compound & theory & remark & ε(0) \\
\hline
a-Si0.9Al0.1OxNy (N/(N+O) = 0.79) & ML-r2SCAN meta-GGA & a learned potential made the glass & 8.0 \\
a-Ge7S13Sb11Te69 & ML-r2SCAN meta-GGA & a learned potential made the glass & 33.3 \\
a-Mg0.74Ga0.26O1.13 & ML-r2SCAN meta-GGA & a learned potential made the glass & 10.5 \\
a-Sb17Se26Si23Te34 & ML-r2SCAN meta-GGA & a learned potential made the glass & 13.8 \\
a-As24Sb17Si59 & ML-r2SCAN meta-GGA & a learned potential made the glass & 16.8 \\
a-Al15Nb24Se32Te29 & ML-r2SCAN meta-GGA & a learned potential made the glass & 16.4 \\
a-Ta0.71B0.29O2.21 & ML-r2SCAN meta-GGA & a learned potential made the glass & 14.2 \\
a-Te0.51Al0.49O1.755 & ML-r2SCAN meta-GGA & a learned potential made the glass & 12.6 \\
a-Si0.6B0.24Mg0.16OxNy (N/(N+O) = 0.06) & ML-r2SCAN meta-GGA & a learned potential made the glass & 4.81 \\
a-Si0.69La0.31OxNy (N/(N+O) = 0.38) & ML-r2SCAN meta-GGA & a learned potential made the glass & 12.7 \\
amorphous Ge53Ti36Ba11 oxide & ML-r2SCAN meta-GGA & a learned potential made the glass & 11.9 \\
a-Pb0.48Bi0.27Nb0.13W0.12O1.57 & ML-r2SCAN meta-GGA & a learned potential made the glass & 22.3 \\
a-Ti0.51Ge0.25Ga0.15Zr0.09O1.925 & ML-r2SCAN meta-GGA & a learned potential made the glass & 17.4 \\
amorphous Si71Ge22Al7 oxide & ML-r2SCAN meta-GGA & a learned potential made the glass & 4.29 \\
amorphous Sn33Ge28In22Ti17 oxide & ML-r2SCAN meta-GGA & a learned potential made the glass & 14.1 \\
amorphous Si84N10O6 at 2.475 g/cm³ & ML-r2SCAN meta-GGA & a learned potential made the glass & 16.5 \\
a-Al43Se57 & ML-r2SCAN meta-GGA & a learned potential made the glass & 9.5 \\
amorphous Si58Hf23Co19 oxide & ML-r2SCAN meta-GGA & a learned potential made the glass & 7.10 \\
amorphous Ga63W16Nb15Sn6 oxide & ML-r2SCAN meta-GGA & a learned potential made the glass & 11.8 \\
a-Si0.8Al0.2OxNy (N/(N+O) = 0.45) & ML-r2SCAN meta-GGA & a learned potential made the glass & 6.78 \\
amorphous Zn46Ga32Al13Zr9 oxide & ML-r2SCAN meta-GGA & a learned potential made the glass & 12.7 \\
a-Zr0.43Nb0.36La0.21O2.075 & ML-r2SCAN meta-GGA & a learned potential made the glass & 23.6 \\
a-Al0.65Si0.3Sc0.05OxNy (N/(N+O) = 0.45) & ML-r2SCAN meta-GGA & a learned potential made the glass & 9.3 \\
a-Zn0.63Al0.27In0.1O1.185 & ML-r2SCAN meta-GGA & a learned potential made the glass & 11.5 \\
amorphous Bi66Si34 oxide & ML-r2SCAN meta-GGA & a learned potential made the glass & 18.6 \\
a-W0.65Li0.35O2.125 & ML-r2SCAN meta-GGA & a learned potential made the glass & 10.2 \\
a-Hf0.46Si0.43Al0.11O1.945 & ML-r2SCAN meta-GGA & a learned potential made the glass & 9.6 \\
a-Zr0.45Al0.4Ta0.15O1.875 & ML-r2SCAN meta-GGA & a learned potential made the glass & 17.0 \\
amorphous Sn63Hf24Zn13 oxide & ML-r2SCAN meta-GGA & a learned potential made the glass & 15.6 \\
a-Si0.5Zr0.5OxNy (N/(N+O) = 0.4) & ML-r2SCAN meta-GGA & a learned potential made the glass & 15.4 \\
a-Ag9Sb16Se67Si8 & ML-r2SCAN meta-GGA & a learned potential made the glass & 17.7 \\
a-Y0.93Al0.07OxNy (N/(N+O) = 0.28) & ML-r2SCAN meta-GGA & a learned potential made the glass & 19.7 \\